{"formula": "MoBaON₂", "sg": "#20", "xc": "ML-r²SCAN", "energy offset of the second conduction band from the first [eV]": 0.20}
{"formula": "MgAs₂S₄", "sg": "#1", "xc": "ML-r2SCAN+rVV10", "energy offset of the second conduction band from the first [eV]": 0.69}
{"formula": "AsIn₂S₄", "sg": "#126", "xc": "ML-r2SCAN+rVV10", "energy offset of the second conduction band from the first [eV]": 0.02}
{"formula": "LiAg₂AsS₄", "sg": "#82", "xc": "ML-r²SCAN", "energy offset of the second conduction band from the first [eV]": 1.49}
{"formula": "Rb₆IF₂Cl₃", "sg": "#12", "xc": "ML-r2SCAN+rVV10", "energy offset of the second conduction band from the first [eV]": 1.52}
{"formula": "GaTlBr₆", "sg": "#15", "xc": "ML-r2SCAN+rVV10", "energy offset of the second conduction band from the first [eV]": 0.21}
{"formula": "(C₂H₁₀N₂)Cl₂", "sg": "#12", "xc": "ML-r2SCAN+rVV10", "energy offset of the second conduction band from the first [eV]": 0.66}
{"formula": "SnCaAg₂Te₂S₂", "sg": "#42", "xc": "ML-r2SCAN+rVV10", "energy offset of the second conduction band from the first [eV]": 1.47}
{"formula": "SnK₄O₃", "sg": "#61", "xc": "ML-r²SCAN", "energy offset of the second conduction band from the first [eV]": 0.01}
{"formula": "TcRb₂Cl₅F", "sg": "#107", "xc": "ML-r2SCAN+rVV10", "energy offset of the second conduction band from the first [eV]": 0.15}
{"formula": "ScSnNbO6", "sg": "P42nm", "xc": "ML-r²SCAN", "energy offset of the second conduction band from the first [eV]": 0.48}
{"formula": "WTiZnO₆", "sg": "#39", "xc": "ML-r²SCAN", "energy offset of the second conduction band from the first [eV]": 0.21}